Surrogate-model predictions

monoclinic HfO2 (space group P21/c), Ca on Hf's site next to Te on O's site by estimated HSE06 (remark: shallow levels aren't counted) -> charge-state transition level (6+/4+) under the CBM 5.2 eV
wurtzite AlN (space group P63mc), In on Al's site next to N on Al's site by ML-estimated HSE06 (remark: shallow levels aren't counted) -> charge-state transition level (2-/3-) under the CBM 1 eV
monoclinic ZrO2, In incorporated on the Zr sublattice paired with N incorporated on the O sublattice by surrogate HSE06 (remark: shallow levels aren't counted) -> charge-state transition level (3+/2+) under the CBM 3.45 eV
beta-Ga2O3, In incorporated on the Ga sublattice paired with interstitial Cl by ML-predicted HSE06 (remark: shallow levels aren't counted) -> charge-state transition level (0/-) under the CBM 0.68 eV